Machine-learning estimates for real and hypothetical materials (not simulated directly):

Within ML-r2SCAN with HSE06 band edges, chlorine on the oxygen site in lanthanum indate (Ibca) (at the defect's most favorable μ limit) (remark: further charges may be stable) is found to have an E$_{form}$ (E$_F$ at midgap) of 0.9 eV.

ScHfTi (P-3m1) was studied in ML-r²SCAN, where its bulk modulus K equals 83 GPa.